Estimates for ideal, clean interfaces

[ML-r2SCAN+rVV10] hexagonal Mo₂GaC(10-10) on top of fluorite-type PtIn₂(110): interfacial work of separation = 1.6 J/m^2
[ML-r2SCAN+rVV10] cubic MgAg(110) on top of rhombohedral RbLaSe₂(10-14) (remark: this method failed a lab check: work of separation): interfacial work of separation = 0.7 J/m^2